Machine-learning estimates, not calculations

| Compound | Symmetry | System | Theory | Fermi-level-dependent binding energy at the conduction band's bottom [eV] |
|---|---|---|---|---|
| HfO2 | Pca21 | substitutional lutetium on the hafnium sublattice paired with a magnesium atom occupying a hafnium site | ML-HSE06 | -0.27 |